Surrogate-model predictions

1. GaN, interstitial Na atom next to an interstitial Mn atom: surrogate HSE06 (remark: shallow levels aren't counted) (1+/0) charge transition level above the VBM 3.15 eV
2. 4H-SiC (space group P63mc), La on C's site next to interstitial Cr: estimated HSE06 pair binding energy for La_C¹⁻ + Crᵢ¹⁺ → (La_C-Crᵢ)⁰ (isolated defects minus complex) 1.38 eV
3. HfO2 (space group Pca21), Ru migration by the interstitial mechanism, polar orthorhombic, charge +4: ML-r2SCAN migration barrier 3.06 eV
4. monoclinic InGaZnO₄ (space group P2/m), P atom occupying a Zn lattice site next to an Al atom occupying a Zn lattice site, long-range-ordered alloy: surrogate HSE06 pair binding energy for Al_Zn¹⁺ + P_Zn¹⁺ → (Al_Zn-P_Zn)²⁺ (isolated defects minus complex) -0.23 eV